According to ML-r2SCAN, against HSE06's band edges, hydrogen at an interstitial site (H_i) in Y2TiO5 (space group Pnma, orthorhombic) has an ionization energy of the deepest defect level, measured from the nearer band edge of 1.68 eV. According to ML-r2SCAN+rVV10, hexagonal BN (0001) on top of tetragonal GeO2 (100), lattice match 2 has an interface dipole potential of -0.33 eV. According to ML-r2SCAN+rVV10, C7Li9ClO3 (space group P212121, orthorhombic) has a valence band DOS mass of 6.3 m_e. At the ML-r2SCAN+U+rVV10 shifted to the HSE06 gap level, Fe3Sb2O4Cl4 (space group Cmce, orthorhombic) shows an optical absorption edge at 10 μm⁻¹ (direct transitions only) of 4.53 eV.